A fitted model's guesses for possibly hypothetical materials

ML-DFT (r2SCAN) gives tetragonal K₂PbZrS₄ in I4 a mean lattice thermal conductivity with one isotope of each element at 300 K by the Boltzmann equation in r2SCAN of 1.02 W/(m K). ML-DFT (r2SCAN) gives RbNa6SbO6 in R-3m a mean lattice thermal conductivity with one isotope of each element at 300 K by the Boltzmann equation in r2SCAN of 3.9 W/(m K). ML-DFT (r2SCAN) predicts that tetragonal SrScZrN₃ in P4/n (calculated at 300 K) has an isotopically pure lattice thermal conductivity of 6.1 W/(m K). ML-DFT (r2SCAN) predicts that orthorhombic La₃CrS₆ in Pnnm (calculated at 300 K) has an isotopically pure lattice thermal conductivity of 2.45 W/(m K). ML-DFT (r2SCAN) predicts that orthorhombic tribarium diantimonide (Ba₃Sb₂) in Pnma (temperature: 300) has a mean lattice thermal conductivity with one isotope of each element at 300 K by the Boltzmann equation in r2SCAN of 0.74 W/(m K). ML-DFT (r2SCAN) predicts that orthorhombic Mg₄Pb₃O₁₀ in Pbca has a mean lattice thermal conductivity with one isotope of each element at 300 K by the Boltzmann equation in r2SCAN of 2.85 W/(m K). ML-r2SCAN+rVV10 predicts that orthorhombic K₂MgGeSe₄ in Fddd (calculated at 300 K) has an isotopically pure lattice thermal conductivity of 0.63 W/(m K). ML-DFT (r2SCAN) predicts that rhombohedral Mg₈PdAl₁₅O₃₂ in R-3m (calculated at 300 K) has an isotopically pure lattice thermal conductivity of 18.0 W/(m K). ML-DFT (r2SCAN) predicts that orthorhombic Ca₂HfO₄ in Pbca (calculated at 300 K) has an isotopically pure lattice thermal conductivity of 5.1 W/(m K). ML-DFT (r2SCAN) gives tetragonal CdAu₂O₄ in I4₁/a (calculated at 300 K) an isotopically pure lattice thermal conductivity of 8.0 W/(m K). ML-DFT (r2SCAN) predicts that monoclinic K₁₆CaMg₇Cl₃₂ in P2₁/c (calculated at 300 K) has an isotopically pure lattice thermal conductivity of 0.55 W/(m K). ML-r2SCAN+rVV10 gives trigonal MoB₂S₄ in P3m1 (temperature: 300) a mean lattice thermal conductivity with one isotope of each element at 300 K by the Boltzmann equation in r2SCAN of 124 W/(m K). ML-r2SCAN+rVV10 predicts that hexagonal Na₆CoSe₄ in P6₃mc (temperature: 300) has a mean lattice thermal conductivity with one isotope of each element at 300 K by the Boltzmann equation in r2SCAN of 1.14 W/(m K). ML-r2SCAN+U predicts that NiV2O6 in C2/m (at 300 K) has an isotopically pure lattice thermal conductivity of 5.1 W/(m K). ML-DFT (r2SCAN) predicts that orthorhombic NaLi₂PO₄ in Pmn2₁ has a mean lattice thermal conductivity with one isotope of each element at 300 K by the Boltzmann equation in r2SCAN of 5.7 W/(m K). ML-DFT (r2SCAN) predicts that C5H9N2O8Tb in C2221 (temperature: 300) has a mean lattice thermal conductivity with one isotope of each element at 300 K by the Boltzmann equation in r2SCAN of 1.20 W/(m K). ML-DFT (r2SCAN) predicts that monoclinic LiInSeS in P2₁/m has a mean lattice thermal conductivity with one isotope of each element at 300 K by the Boltzmann equation in r2SCAN of 4.4 W/(m K). ML-DFT (r2SCAN) predicts that triclinic Cu₃Zn₂O₅ in P-1 (temperature: 300) has a mean lattice thermal conductivity with one isotope of each element at 300 K by the Boltzmann equation in r2SCAN of 11.6 W/(m K). ML-DFT (r2SCAN) gives monoclinic MgTiSiO₅ in Cc (calculated at 300 K) an isotopically pure lattice thermal conductivity of 3.5 W/(m K). ML-DFT (r2SCAN) gives monoclinic LiCd₂GaO₄ in Pc a mean lattice thermal conductivity with one isotope of each element at 300 K by the Boltzmann equation in r2SCAN of 5.8 W/(m K). ML-r2SCAN+rVV10 predicts that AgPS3 in C2/m (at 300 K) has an isotopically pure lattice thermal conductivity of 0.77 W/(m K). ML-DFT (r2SCAN) predicts that monoclinic niobium pentoxide (Nb₂O₅) in C2/c (calculated at 300 K) has an isotopically pure lattice thermal conductivity of 7.1 W/(m K). ML-r2SCAN+rVV10 predicts that tetragonal Cd₉Te₇Se₂ in P-4m2 (calculated at 300 K) has an isotopically pure lattice thermal conductivity of 2.96 W/(m K). ML-DFT (r2SCAN) predicts that rhombohedral Cd₄S₇ in R3 (calculated at 300 K) has an isotopically pure lattice thermal conductivity of 1.33 W/(m K).